Neural-network predictions for known or invented materials.

We ran ML-r²SCAN+rVV10 with HSE06 band edges on an orthorhombic InS(101)/cubic InAs(110) stack and found that its conduction offset (film less substrate) is 1.1 eV.